Machine-learning estimates, not calculations

## 2H-MoS2, O_i defect and one Al atom in place of a host Mo atom on neighbouring sites
ML-estimated HSE06 results
remark: shallow levels aren't counted
-2/-3 level relative to the VBM: 1.15 eV

## wurtzite AlN, La_Al-K_i complex
surrogate HSE06 results
remark: shallow levels aren't counted
transition level for +1/-1 relative to the VBM: 5.35 eV